amorphous Zr0.66La0.2Al0.07Ti0.07O1.86 by ML-r2SCAN+rVV10 (remark: a learned potential made the glass) => energy of formation from the elements -3.7 eV/atom
Co0.6P0.23Zr0.17 glass by ML-r2SCAN meta-GGA (remark: a learned potential made the glass) => energy of formation from the elements -0.4 eV/atom
amorphous Fe67B24Hf9 by ML-r2SCAN meta-GGA (remark: a learned potential made the glass) => energy of formation from the elements 0.0 eV/atom
amorphous Zn0.66In0.24Ga0.1Ox by ML-r2SCAN+rVV10 (remark: a learned potential made the glass) => energy of formation from the elements -1.6 eV/atom
amorphous Ni0.69H0.31 (ρ = 2.156 g/cm³) by ML-r2SCAN+rVV10 (remark: a learned potential made the glass) => energy of formation from the elements 0.2 eV/atom
amorphous Si0.56Ca0.25Al0.19O1.66 by ML-r2SCAN+rVV10 (remark: a learned potential made the glass) => energy of formation from the elements -3.1 eV/atom
amorphous silicon oxynitride (N/(N+O) = 0.1) by ML-r2SCAN+rVV10 (remark: a learned potential made the glass) => energy of formation from the elements -2.7 eV/atom
amorphous Si0.62Ca0.23Y0.15O1.7 by ML-r2SCAN+rVV10 (remark: a learned potential made the glass) => energy of formation from the elements -3.2 eV/atom
amorphous Sb47Se26S27 by ML-r2SCAN+rVV10 (remark: a learned potential made the glass) => energy of formation from the elements -0.2 eV/atom
amorphous Hf0.98Si0.02Ox by ML-r2SCAN+rVV10 (remark: a learned potential made the glass) => energy of formation from the elements -3.7 eV/atom
amorphous Zn53Hf29Ag10Si8 oxide by ML-r2SCAN+rVV10 (remark: a learned potential made the glass) => energy of formation from the elements -2.4 eV/atom
amorphous Ti0.57Ta0.31Zr0.12O2.16 by ML-r2SCAN+rVV10 (remark: a learned potential made the glass) => energy of formation from the elements -3.2 eV/atom
amorphous B0.48N0.45C0.07 (ρ = 2.741 g/cm³) by ML-r2SCAN+rVV10 (remark: a learned potential made the glass) => energy of formation from the elements -0.8 eV/atom
Fe0.57B0.19Co0.13C0.11 glass by ML-r2SCAN meta-GGA (remark: a learned potential made the glass) => energy of formation from the elements 0.1 eV/atom
amorphous Zn49Si34B17 oxynitride with 25% N by ML-r2SCAN+rVV10 (remark: a learned potential made the glass) => energy of formation from the elements -1.9 eV/atom
amorphous Ge0.78Zr0.13Ti0.09Ox by ML-r2SCAN+rVV10 (remark: a learned potential made the glass) => energy of formation from the elements -2.1 eV/atom
amorphous aluminum silicon calcium oxynitride (Si/(Al+Si+Ca) = 0.24, Ca/(Al+Si+Ca) = 0.12, N/(N+O) = 0.2) by ML-r2SCAN+rVV10 (remark: a learned potential made the glass) => energy of formation from the elements -2.8 eV/atom
amorphous Ge0.42Si0.29Se0.29 by ML-r2SCAN+rVV10 (remark: a learned potential made the glass) => energy of formation from the elements 0.0 eV/atom
amorphous P0.3Hf0.29Ta0.28Bi0.13O2.23 by ML-r2SCAN+rVV10 (remark: a learned potential made the glass) => energy of formation from the elements -2.9 eV/atom
amorphous La0.45Ca0.32B0.12Si0.11O1.4 by ML-r2SCAN+rVV10 (remark: a learned potential made the glass) => energy of formation from the elements -3.4 eV/atom
amorphous Si56Ba33Zr11 oxynitride with 14% N by ML-r2SCAN+rVV10 (remark: a learned potential made the glass) => energy of formation from the elements -2.9 eV/atom
amorphous Te0.48Al0.3Zn0.22O1.63 by ML-r2SCAN+rVV10 (remark: a learned potential made the glass) => energy of formation from the elements -1.8 eV/atom
amorphous Se0.59Sb0.24Po0.17 by ML-r2SCAN+rVV10 (remark: a learned potential made the glass) => energy of formation from the elements -0.1 eV/atom
amorphous Ga0.51S0.31In0.09Sn0.09 by ML-r2SCAN+rVV10 (remark: a learned potential made the glass) => energy of formation from the elements -0.3 eV/atom